formula  symmetry  case  functional  remark  result
(100) Ce4Ni8SnGe7 surface  No. 123  -  ML-r²SCAN  -  surface energy 1.31 J/m²
(100) Y12Ni6Sn surface  No. 204  -  ML-r²SCAN  -  surface energy 1.20 J/m²
(101) Ba9Hg2Te9 surface  No. 123  from the bulk band edges  ML-HSE  -  ionization potential 4.20 eV
SrLaAlTiO6  No. 14  -  ML-r²SCAN  -  electronic permittivity by r2SCAN 4.81
GaN/a-Y0.9La0.1O1.29N0.14 interface  -  -  ML-r2SCAN with hybrid band edges  a learned potential made the glass; this method failed a lab check  electron barrier 1.26 eV
Ca2AuNiO6  No. 12  -  ML-r²SCAN  -  mean electron mass 4.2 electron masses
Pd3GaC2  No. 194  pair of Ga_Pd and Pd_Ga antisite defects, charge: 0  ML-r²SCAN  -  energy to exchange two nearby atoms 1.79 eV
Mg3CdS4  No. 215  at a temperature of 300 K  ML-r²SCAN  -  isotopically pure lattice thermal conductivity 13.3 W/(m K)
interface between K (110) and ZrSi (111)  -  -  ML-r2SCAN+rVV10  this method failed a lab check  work of separation 0.87 J/m²
orthorhombic Ca2Ge  -  -  ML-r²SCAN  -  mean electron mass 0.33 electron masses
Y5GaHN9  No. 176  -  ML-r²SCAN  -  mean lattice thermal conductivity with one isotope of each element at 300 K by the Boltzmann equation in r2SCAN 4.7 W/(m K)
(001) GaPO4 surface  No. 63  from the bulk band edges  ML-r2SCAN+U  -  ionization potential 7.11 eV
amorphous In76Ti24 oxide  -  -  ML-r²SCAN  a learned potential made the glass  static dielectric constant 19.1
CeLa5Sb6  C2/m  -  ML-r2SCAN+rVV10  -  plasma frequency 1.17 eV
a-ZrO2/MnNb interface  -  -  ML-r²SCAN  a learned potential made the glass; this method failed a lab check  effective work function 3.94 eV
C8H4Cl3Sr  P21/c  Sr vacancy  ML-HSE  further charges may be stable  transition level above valence band (0/-1) 1.15 eV
(110) Ti2CoIr surface  No. 225  -  ML-r²SCAN  -  work function 4.34 eV
SrCa2Zr2O7  No. 44  -  ML-r²SCAN  without LO-TO splitting  top optical phonon 747 cm⁻¹
Ca2(O2)Cl2  P-3m1  -  ML-r²SCAN  -  predicted band gap 3.97 eV
AuAlWO6  Pc  (110) surface, from the bulk band edges  ML-r²SCAN  -  ionization potential 7.91 eV
Ba–Al–Ta–O glass (30.1 at.% Ba, 7.4 at.% Al, 6.1 at.% Ta and 56.4 at.% O)  -  -  ML-r2SCAN+rVV10  a learned potential made the glass  density 5.59 g/cm³
Amm2 BaTiO3(100) on P-421c Pd4Se(100)  -  -  ML-r2SCAN+rVV10  this method failed a lab check  work of separation 1.69 J/m²
non-crystalline MoZnB (atomic ratio Mo:Zn:B = 45:35:20)  -  -  ML-r²SCAN  a learned potential made the glass  density 8.46 g/cm³
HgxMg1−xTe (x = 0.4375)–InAs1−xSbx (x = 0.25) heterointerface, pseudomorphic on InP(110)  -  -  ML-HSE06 with spin–orbit coupling  this method failed a lab check  electron barrier from the first layer into the second -0.56 eV